Estimated by a model fitted to DFT

compound, method, remark, work of separation [J/m²]
P4/mmm BaNb4O6(001) on F-43m NbFeSb(100), ML-r2SCAN+rVV10, this method failed a lab check: work of separation, 1.7
hexagonal NbAu₂(101̄0)/hexagonal Hf(0001) interface, ML-r2SCAN+rVV10, -, 4.99